Machine-learning estimates, not calculations

When HfH2 (112) on Ba3Nb2O8 (01-12) is calculated with estimated r2SCAN+rVV10 (remark: this method failed a lab check: work of separation), the work of separation is 1.4 J/m². We ran estimated r2SCAN+rVV10 on VIr3 (100) on ZrS (001) and found that its work of separation is 2.7 J/m². We ran estimated r2SCAN+rVV10 on tetragonal PbTiO3 (100) on PtAs2 (110) and found that its work of separation is 0.8 J/m². When KCuO2 (010) on ZnO (0001)B is calculated with estimated r2SCAN+rVV10, the work of separation is 1.3 J/m². We ran estimated r2SCAN+rVV10 on Gd2BiO2 (101) on CaH2 (001) (remark: this method failed a lab check: work of separation) and found that its work of separation is 0.8 J/m². We ran estimated r2SCAN+rVV10 on WSe2 (0001) on TlI (001) and found that its work of separation is 0.3 J/m². We ran estimated r2SCAN+rVV10 on Mo2N (001) on CaAg (111) and found that its work of separation is 1.9 J/m². We ran estimated r2SCAN+rVV10 on the CaTiO3 (100)/Ce (111) interface (remark: this method failed a lab check: a work of adhesion's change between two substrates) and found that its work of separation is 2 J/m². We ran estimated r2SCAN+rVV10 on Ca3SiO (100) on ScPdSb (110) and found that its work of separation is 1.6 J/m². We ran estimated r2SCAN+rVV10 on P-3m1 Sc2C(10-10) on I4/mcm Zr2Si(001) and found that its work of separation is 2.4 J/m². When TaN (10-11) (P-62m) on Zr3AlN (021) is calculated with estimated r2SCAN+rVV10, the work of separation is 3.7 J/m². When Ir2Si (001) on Sr3P2O8 (01-15) is calculated with estimated r2SCAN+rVV10 (remark: this method failed a lab check: work of separation), the work of separation is 0.9 J/m². When Cmcm Pd3Te2(021) on P63/mmc Re(10-10) is calculated with estimated r2SCAN+rVV10, the work of separation is 3.1 J/m². When I4/m Ti5Se4(100) on Pm-3m MgAu(110) is calculated with estimated r2SCAN+rVV10, the work of separation is 0.9 J/m². When BP (111)A on YOF (0001) is calculated with estimated r2SCAN+rVV10, the work of separation is 0.6 J/m². When W2C (111) on ZrSiS (001) is calculated with estimated r2SCAN+rVV10, the work of separation is 2.1 J/m². We ran estimated r2SCAN+rVV10 on MnAs (10-10) on Pd4Se (110) and found that its work of separation is 2.5 J/m². When the corundum-structured Al2O3 (0001)/Ba (110) interface is calculated with estimated r2SCAN+rVV10 (remark: this method failed a lab check: a work of adhesion's change between two substrates), the work of separation is 1.6 J/m². When Sr (10-11) on NbRu (110) is calculated with estimated r2SCAN+rVV10, the work of separation is 2.1 J/m². We ran estimated r2SCAN+rVV10 on NiAs (10-10) on ScTaO4 (010) (remark: this method failed a lab check: work of separation) and found that its work of separation is 0.4 J/m². We ran estimated r2SCAN+rVV10 on hexagonal La (0001) on NbPd3 (112) and found that its work of separation is 3.1 J/m². We ran estimated r2SCAN+rVV10 on Ni3Se2 (11-20) on LaPd3 (111) and found that its work of separation is 2.8 J/m². When I4/mmm Pa(101) on I41/a CaZnF4(001) is calculated with estimated r2SCAN+rVV10 (remark: this method failed a lab check: work of separation), the work of separation is 2.2 J/m². When Pd3Sn (111) on TmIn3 (111) is calculated with estimated r2SCAN+rVV10, the work of separation is 2.4 J/m². We ran estimated r2SCAN+rVV10 on As2S3 (010) on ZnSnAs2 (110) and found that its work of separation is 0.3 J/m². We ran estimated r2SCAN+rVV10 on I4/mmm NbPd3(001) on R-3m Sr2NI(11-20) (remark: this method failed a lab check: work of separation) and found that its work of separation is 1.8 J/m². We ran estimated r2SCAN+rVV10 on C2/m In2Si2O7(010) on R-3m NaScO2(10-14) and found that its work of separation is 1.6 J/m². When tetragonal MoO2 (001) on trigonal GeO2 (10-11) is calculated with estimated r2SCAN+rVV10 (remark: this method failed a lab check: work of separation), the work of separation is 2.3 J/m². We ran estimated r2SCAN+rVV10 on rhombohedral LaAlO3 (10-14) on AlSb (110) and found that its work of separation is 1.3 J/m². When Pd3Sn (111) on Nb2AlC (0001) is calculated with estimated r2SCAN+rVV10, the work of separation is 4.2 J/m². We ran estimated r2SCAN+rVV10 on Ti3InN (100) on AuBr (001) (remark: this method failed a lab check: work of separation) and found that its work of separation is 1.4 J/m². When I4/mcm Ta2B(211) on Pm-3m YMg(100) is calculated with estimated r2SCAN+rVV10, the work of separation is 3.1 J/m².